Approximate values from a learned model (not simulated directly)

We ran ML-r2SCAN meta-GGA on tetragonal Al3 Ba3 Br2 H12 I1(111) [P4_2/nnm] and found that its ionisation energy is 5.49 eV.
We ran ML-r2SCAN meta-GGA on Co and B on each other's sites in BCoAl2 [P4/mmm] (charge: 0) and found that its formation energy of a pair of neighbouring anti-site defects is 1.25 eV.